Neural-network predictions for possibly hypothetical materials.

When non-crystalline Hf0.38La0.3Al0.28Y0.04O1.69 is calculated with ML-r2SCAN with HSE06's shift (remark: a learned potential made the glass; this method failed a lab check), the estimated optical band gap Eg from the Tauc plot is 5.64 eV.
We ran ML-r2SCAN with HSE06's shift on non-crystalline As13Si26Te61 (remark: a learned potential made the glass; this method failed a lab check) and found that its estimated optical band gap Eg from the Tauc plot is 1.02 eV.
We ran ML-r2SCAN with HSE06's shift on amorphous Nb56Y29Ti15 oxide (remark: a learned potential made the glass; this method failed a lab check) and found that its estimated optical band gap Eg from the Tauc plot is 4.30 eV.
We ran ML-r2SCAN with HSE06's shift on amorphous Si69Co27Ca4 oxide (remark: a learned potential made the glass; this method failed a lab check) and found that its estimated optical band gap Eg from the Tauc plot is 4.65 eV.
We ran ML-r2SCAN with HSE06's shift on non-crystalline Ba0.31W0.24Si0.24Sn0.21O1.93 (remark: a learned potential made the glass; this method failed a lab check) and found that its estimated optical band gap Eg from the Tauc plot is 4.51 eV.
We ran ML-r2SCAN with HSE06's shift on non-crystalline Ge15S18Se67 (remark: a learned potential made the glass; this method failed a lab check) and found that its estimated optical band gap Eg from the Tauc plot is 1.79 eV.
When non-crystalline Ge54Se12Te34 is calculated with ML-r2SCAN with HSE06's shift (remark: a learned potential made the glass; this method failed a lab check), the estimated optical band gap Eg from the Tauc plot is 0.39 eV.
When amorphous Ba61Ge39 oxide is calculated with ML-r2SCAN with HSE06's shift (remark: a learned potential made the glass; this method failed a lab check), the estimated optical band gap Eg from the Tauc plot is 4.58 eV.
When non-crystalline HfZrAlOxNy (Hf:Zr:Al = 51:36:13, O:N = 92:8) is calculated with ML-r2SCAN with HSE06's shift (remark: a learned potential made the glass; this method failed a lab check), the estimated optical band gap Eg from the Tauc plot is 4.31 eV.
We ran ML-r2SCAN with HSE06's shift on non-crystalline Y0.59Ge0.24Pb0.17O1.535 (remark: a learned potential made the glass; this method failed a lab check) and found that its estimated optical band gap Eg from the Tauc plot is 3.91 eV.
We ran ML-r2SCAN with HSE06's shift on non-crystalline Si0.53Li0.3Ge0.17O1.55 (remark: a learned potential made the glass; this method failed a lab check) and found that its estimated optical band gap Eg from the Tauc plot is 5.57 eV.
We ran ML-r2SCAN with HSE06's shift on non-crystalline Si0.46La0.35Ti0.19O1.825 (remark: a learned potential made the glass; this method failed a lab check) and found that its estimated optical band gap Eg from the Tauc plot is 4.59 eV.
We ran ML-r2SCAN with HSE06's shift on amorphous As56Sb5Sn8Te31 (remark: a learned potential made the glass; this method failed a lab check) and found that its estimated optical band gap Eg from the Tauc plot is 0.44 eV.
We ran ML-r2SCAN with HSE06's shift on non-crystalline YZrAlOxNy (Y:Zr:Al = 77:18:5, O:N = 54:46) (remark: a learned potential made the glass; this method failed a lab check) and found that its estimated optical band gap Eg from the Tauc plot is 3.13 eV.
When non-crystalline Zr0.81Ge0.19O2 is calculated with ML-r2SCAN with HSE06's shift (remark: a learned potential made the glass; this method failed a lab check), the estimated optical band gap Eg from the Tauc plot is 5.13 eV.
We ran ML-r2SCAN with HSE06's shift on non-crystalline Ge32Se65Si3 (remark: a learned potential made the glass; this method failed a lab check) and found that its estimated optical band gap Eg from the Tauc plot is 1.48 eV.
When amorphous Si54La40B6 oxynitride with 49% N is calculated with ML-r2SCAN with HSE06's shift (remark: a learned potential made the glass; this method failed a lab check), the estimated optical band gap Eg from the Tauc plot is 4.12 eV.
When non-crystalline As29Hf23Sb48 is calculated with ML-r2SCAN with HSE06's shift (remark: a learned potential made the glass; this method failed a lab check), the estimated optical band gap Eg from the Tauc plot is 1.08 eV.
We ran ML-r2SCAN with HSE06's shift on non-crystalline SiTiOxNy (Si:Ti = 91:9, O:N = 83:17) (remark: a learned potential made the glass; this method failed a lab check) and found that its estimated optical band gap Eg from the Tauc plot is 4.14 eV.
When amorphous Se61Si39 oxide is calculated with ML-r2SCAN with HSE06's shift (remark: a learned potential made the glass; this method failed a lab check), the estimated optical band gap Eg from the Tauc plot is 4.66 eV.
When non-crystalline Ge25Se17Te58 is calculated with ML-r2SCAN with HSE06's shift (remark: a learned potential made the glass; this method failed a lab check), the estimated optical band gap Eg from the Tauc plot is 0.74 eV.
When amorphous As34Sb32Se34 is calculated with ML-r2SCAN with HSE06's shift (remark: a learned potential made the glass; this method failed a lab check), the estimated optical band gap Eg from the Tauc plot is 0.78 eV.
When non-crystalline Zr0.39Mg0.34Ti0.27O1.66 is calculated with ML-r2SCAN with HSE06's shift (remark: a learned potential made the glass; this method failed a lab check), the estimated optical band gap Eg from the Tauc plot is 4.48 eV.
We ran ML-r2SCAN with HSE06's shift on non-crystalline Al0.7K0.19P0.11O1.42 (remark: a learned potential made the glass; this method failed a lab check) and found that its estimated optical band gap Eg from the Tauc plot is 5.68 eV.